Predictions of a model fitted to DFT for materials that may not exist.

cubic Mo₃Ga(100) deposited on tetragonal FePt(001) | ML-r2SCAN+rVV10 (remark: this method failed a lab check) | work of separation 4.75 J/m²
amorphous Si44Ti25Se31 | ML-r2SCAN+rVV10 (remark: a learned potential made the glass) | Young's modulus 70 GPa
barium zinc cobalt fluoride (BaZnCo₂F₈) (Cmmm) | ML-r2SCAN+U | shear modulus 25.0 GPa
strontium dialuminate (SrAl₄O₇) (C2/c), (100) face, from the bulk band edges | ML-DFT-HSE06 | ionization potential 6.20 eV
rubidium magnesium indium fluoride (RbMgInF₆) (Imma) | ML-DFT-r2SCAN | hole mass 6.9 m_e
junction between In₀.₂₅Ga₀.₇₅As₀.₇₅Sb₀.₂₅ and InGaAs (In content 68.75%), pseudomorphic on InAs₀.₄₃₇₅P₀.₅₆₂₅(001) | ML-HSE06 + SOC (remark: this method failed a lab check) | hole barrier from the first layer into the second 0.28 eV
ordered Rb₇I₀.₂₅BrCl₁.₇₅O₂ (P-6m2) | ML-r2SCANh (remark: without LO-TO splitting) | top optical phonon 350 cm⁻¹
Ta₂Si/N-terminated diamond(110) | ML-r2SCAN with HSE06 band edges (remark: this method failed a lab check) | electron barrier 2.67 eV
titanium rhenium oxide (Ti₂ReO₆) (P-1) | ML-DFT-HSE06 | predicted band gap 1.56 eV
zinc hafnium tungsten oxide (ZnHfWO₆) (P-3m1) | ML-DFT-HSE06 | predicted band gap 4.26 eV
Sc3MgZn2 (P4/mmm) | ML-DFT-r2SCAN | plasma frequency 3.48 eV
Ti5Cr2Ni3 (R-3m) | ML-DFT-r2SCAN | mean linear thermal expansion at 300 K 9.6 ppm/K
potassium zinc gallium telluride (KZnGaTe₃) (Cm), tellurium vacancy defect (v_Te) | ML-DD-RSH-CAM (remark: further charges may be stable) | transition level above valence band (0/-1) 1.63 eV
lanthanum aluminum sulfide (La₉Al₅S₂₁) (R3) | ML-r2SCAN+rVV10 (remark: without LO-TO splitting) | top optical phonon 484 cm⁻¹
cubic LiCl(100)/C-type Lu₂O₃(110) heterostructure | ML-r2SCAN+rVV10 with HSE06 band edges | valence offset (film less substrate) -0.76 eV
lithium magnesium tin telluride (Li₂MgSnTe₄) (Pmn2₁) | ML-G0W0 with spin-orbit coupling | predicted band gap 2.25 eV